According to ML-r2SCAN with HSE06 band edges, BaSi6/silicon (111) (remark: this method failed a lab check) has an electron Schottky barrier of 0.7 eV.
At the ML-r2SCAN with HSE06 band edges level, niobium nitride/zinc oxide (000-1) (remark: this method failed a lab check) shows an electron Schottky barrier of 0.1 eV.